Surrogate-model predictions

formula; functional; remark; result
P42/nmc HfO2(001) covered by P63/mmc Pt2B(0001); estimated r²SCAN+rVV10; this method failed a lab check: work of separation; interface separation energy 1.38 J m⁻²
R-3m BaSiF6(11-20) covered by P-3m1 TiSe2(0001); estimated r²SCAN+rVV10; this method failed a lab check: work of separation; interface separation energy 0.21 J m⁻²
Al(111)/ZnO(10−10) (wurtzite type) stack; estimated r²SCAN+rVV10; this method failed a lab check: a work of adhesion's change between two substrates; work of interfacial separation per unit area 1.6 J m⁻²
Fm-3m Ca(111) on Pm-3n Mo3Si(111); estimated r²SCAN+rVV10; -; interface separation energy 2.53 J m⁻²
P21/m HfTe3(001) on P4/mmm TiAl(001); estimated r²SCAN+rVV10; -; interface separation energy 2.92 J m⁻²
CoAl(110)/GeO2(0001) (quartz structure) stack; estimated r²SCAN+rVV10; this method failed a lab check: a work of adhesion's change between two substrates; work of interfacial separation per unit area 0.41 J m⁻²
P4/nmm LaOF(001) on I4/mmm Ba2ZnN2(001); estimated r²SCAN+rVV10; -; interface separation energy 0.96 J m⁻²
R-3m B6P(10-11) covered by P3121 Te(10-10); estimated r²SCAN+rVV10; -; interface separation energy 1.57 J m⁻²
Fd-3m MgAl2O4(111) covered by P-3m1 MgAl2C2(0001); estimated r²SCAN+rVV10; -; interface separation energy 2.02 J m⁻²
Pnma CuSbS2(001) covered by I-4 Zr3Te(101); estimated r²SCAN+rVV10; this method failed a lab check: work of separation; interface separation energy 2.74 J m⁻²
P213 RhSi(111) on P-3m1 MgI2(0001); estimated r²SCAN+rVV10; this method failed a lab check: work of separation; interface separation energy 0.52 J m⁻²
P6/mmm YB2(10-11) covered by Fm-3m Rh(100); estimated r²SCAN+rVV10; -; interface separation energy 4.32 J m⁻²
Ca(001) on HfO2(111) (baddeleyite structure); estimated r²SCAN+rVV10; this method failed a lab check: a work of adhesion's change between two substrates; work of interfacial separation per unit area 1.17 J m⁻²
P21/c As2Se3(010) covered by Pm-3n W(110); estimated r²SCAN+rVV10; this method failed a lab check: work of separation; interface separation energy 2.62 J m⁻²
Fm-3m RbH(110) covered by I-42d CuInS2(101); estimated r²SCAN+rVV10; -; interface separation energy 1.12 J m⁻²
P63/mmc Cd(0001) on Fm-3m SrCl2(110); estimated r²SCAN+rVV10; this method failed a lab check: work of separation; interface separation energy 0.34 J m⁻²
Fd-3m C(111) covered by P-3m1 SrMg2Bi2(0001); estimated r²SCAN+rVV10; -; interface separation energy 1.73 J m⁻²
I-4 Ni3P(110) covered by P6/mmm LaCu2(0001); estimated r²SCAN+rVV10; -; interface separation energy 2.65 J m⁻²
Pnma Co2Si(100) on P42/nmc ZrO2(100); estimated r²SCAN+rVV10; this method failed a lab check: work of separation; interface separation energy 2.01 J m⁻²
Pa-3 PdAs2(110) on I-42m Cu2CdGeSe4(001); estimated r²SCAN+rVV10; this method failed a lab check: work of separation; interface separation energy 0.61 J m⁻²
P-3m1 Pr2O3(0001) covered by R-3m Sb(0001); estimated r²SCAN+rVV10; this method failed a lab check: work of separation; interface separation energy 0.49 J m⁻²
Im-3m W(111) on Immm Sr2PdO3(101); estimated r²SCAN+rVV10; this method failed a lab check: work of separation; interface separation energy 1.63 J m⁻²
P4/mmm K2PdCl4(001) covered by Fm-3m Ag(111); estimated r²SCAN+rVV10; this method failed a lab check: work of separation; interface separation energy 0.29 J m⁻²
P63/mmc WSe2(0001) covered by Pm-3m HoTl(100); estimated r²SCAN+rVV10; this method failed a lab check: work of separation; interface separation energy 1.32 J m⁻²
Cmcm Hf3AlN(001) covered by P4/mbm V3B2(201); estimated r²SCAN+rVV10; -; interface separation energy 3.98 J m⁻²
Pm-3m LaCd(111) covered by P63/mmc Cr2AlC(0001); estimated r²SCAN+rVV10; -; interface separation energy 3.02 J m⁻²
P42/mnm TiO2(110) covered by P63/mmc Hf2S(0001); estimated r²SCAN+rVV10; this method failed a lab check: work of separation; interface separation energy 3.63 J m⁻²
Pm-3m TiTc(100) on P4/mbm Hf3Ge2(110); estimated r²SCAN+rVV10; -; interface separation energy 5.22 J m⁻²
P4/mmm MnPt(110) on Pnma TiSi(001); estimated r²SCAN+rVV10; -; interface separation energy 3.32 J m⁻²
Fm-3m NaI(100) covered by Pnnm PtO2(100); estimated r²SCAN+rVV10; -; interface separation energy 0.91 J m⁻²
Im-3m W(100) on R3m NiS(11-20); estimated r²SCAN+rVV10; -; interface separation energy 3.93 J m⁻²
C2/c SrGa4O7(001) covered by Fm-3m NbN(100); estimated r²SCAN+rVV10; this method failed a lab check: work of separation; interface separation energy 1.84 J m⁻²